Ba6Mg2MnHfMo2O18 [I4/mmm] | ML-r²SCAN+U+rVV10 | mean-field ordering temperature: 31 K